Predictions of a model fitted to DFT for real and hypothetical materials (not first-principles results):

With ML-r²SCAN+rVV10, we obtain for NiAl(110) (Pm-3m)/CoF2(110) (P4_2/mnm) a shortest distance across of 1.8 Å.
With ML-DFT (r2SCAN), we obtain for BaSi6S8 (C2/c) a r2SCAN gap without the coupling of 2.0 eV.
With ML-r²SCAN+U, we obtain for VAsO4 (P-1) a hydrostatic bulk modulus of 63 GPa.
With ML-HSEsol, we obtain for LuB3O6 (R3) an estimated least direct gap of 7.9 eV.
Calculations on ZnGdAuSe3 (Cmcm) (for T = 300 K) with ML-r²SCAN+rVV10 yield a four phonon percent of heat carrying phonons scattering of 22.
With ML-DFT (r2SCAN), we obtain for SrZnPt8B2 (I4/mmm) an interband ε2 (1.25 eV) of 32.
With ML-DFT (r2SCAN), we obtain for CdGa6GeAs8 (P-31c) an interband ε2 (5 eV) of 12.
Calculations on BaLaAgSe2S (Cmcm) with ML-r²SCAN+rVV10 yield a highest phonon frequency of 261 cm-1.